Estimates for ideal, clean interfaces

Q: What does ML-predicted r2SCAN+rVV10 give for R-3m PdCoO2(0001) grown on Pnnm tetraindium triselenide (010) (remark: this method failed a lab check: work of separation)?
A: The work of separation is 1.48 J/m².

Q: What does ML-predicted r2SCAN+rVV10 give for I4/mmm VNi3(001) on F-43m AlP(100) (remark: this method failed a lab check: work of separation)?
A: The work of separation is 3.53 J/m².

Q: What does ML-predicted r2SCAN+rVV10 give for I4/mcm ditungsten boride (101) grown on I-4 zinc gallium selenide (100) (remark: this method failed a lab check: work of separation)?
A: The work of separation is 1.88 J/m².

Q: What does ML-predicted r2SCAN+rVV10 give for Pnma lanthanum indate (100) grown on I-42d cadmium tin phosphide (110)?
A: The work of separation is 1.23 J/m².